Learned estimates of DFT results for real and hypothetical materials (not calculations):

CsPaSe₃ (space group No. 221) by ML-r2SCAN+rVV10 → electron band mass 5.5 m_e
RbCd₂InSe₄ (space group No. 121) by ML-r2SCAN+rVV10 (remark: without LO-TO splitting) → highest-frequency Γ mode without LO–TO splitting 214 cm⁻¹
HfMn3Cr3Ga3Fe5 (space group P2/m) by ML-r²SCAN → ΔH_f -0.05 eV per atom
Zr₃NiSn(113) (space group No. 63) by an ML model of the study of adsorption in HSE06 (starting from r2SCAN+rVV10's structures) → adsorption energy E_ads of O at the HSE06 level -3.08 eV
cubic ScPd₃ (100) on hexagonal GaS (0001) by ML-r2SCAN+rVV10 with HSE06 band edges (remark: this method failed a lab check) → Schottky barrier Φ_n 0.60 eV
Ru3Al on amorphous ZrO2 by ML-r²SCAN (remark: a learned potential made the glass) → unrelaxed interfacial separation energy per unit area 2.34 J/m²
Pt₅Zn₂Sn(110) (space group No. 55) by ML-RPBE → DFT (RPBE) adsorption energy for N* 1.25 eV
Pd dissolved in Ti at 850 K by ML-r²SCAN → grain-boundary segregation free energy ΔG_seg -0.32 eV